Learned estimates of DFT results for known or invented materials (not calculations)

Crystal	Symmetry	Theory	ωp [eV]
trigonal O3SrSn8	P3m1	ML-r2SCAN	2.40
monoclinic La4SbPS2	P2/m	ML-r2SCAN	3.48
triclinic La2Cr2In3	P-1	ML-r2SCAN	1.97
tetragonal Sr2NiRh4Ge3	P-42_1m	ML-r2SCAN	2.61